Estimates, from a fitted model

# ML-estimated Debye temperature [K]; ML-estimated bulk modulus [GPa]; ML-estimated formation energy [eV/at.]; ML-estimated temperature of fusion [K]
MgAg2C: 253 87 0.20 1115
CeMo₂Si₂N: 419 172 -0.8 2034
Ti₄Mn₂O: 453 169 -1.0 1717
AgSn₃Se₆: 168 39.0 -0.37 910
Te₂Ni₃Si₂ [Pmmn]: 253 64 -0.32 1093
Dy₃Co₂₉Si₄Cu₁₀: 391 166 -0.20 1426
Si₀.₉C₀.₁: 666 110 0.00 1530
NaY0.95Sc0.05S2: 351 48.4 -2.1 1860
Yb₂Sn₅Cu₂: 219 67 -0.44 963
Ta₀.₉Re₀.₁: 274 216 -0.10 2966
Dy₅.₈₅Ho₀.₁₅FeTe₂: 194 58 -0.75 1603
CaP₆Pt₄ [C2/c]: 360 170 -0.8 1639
ordered NiSe₀.₅Te₀.₅: 251 92 -0.30 1214
BaCuSi [P213]: 246 55 -0.38 1224
Dy3TiSb5: 241 75 -1.0 1710
YZrAl₄: 504 99 -0.58 1772
ScPt2 [Fd-3m]: 290 197 -1.0 2153
Cd₃S: 169 49.0 -0.30 850
Rb0.49Cs1.51PdC2: 166 29.0 -0.06 1042
MgCu1.0625O0.1875As: 279 77 -0.57 1310
Re3Cu7: 355 201 0.13 1523
RbZn₀.₇₈Cd₃.₂₂As₃: 190 36.1 -0.32 1078
ErPt: 210 123 -1.2 2210
HfCdN₂: 374 181 -1.0 2067
Sc₂PdI₅B₂ [P4/mbm]: 169 28.6 -0.9 1038
Cu2Os2O7: 399 182 -1.0 1404
Zr₂Ni₀.₅₃Fe₀.₄₇ [I4/mcm]: 233 103 -0.30 1288
Sr₂CuTe₀.₆₅Se₀.₃₅O₆: 389 119 -2.1 1582
Pb₀.₉Sn₀.₀₅Se₀.₉₅S₀.₁: 169 50.0 -0.49 1220
Pt₃As₇: 363 193 -0.55 1511
Mg2SnGeSb4: 226 47.2 -0.18 779
TaFe1.107Ge0.123Te3: 176 36.5 -0.32 1234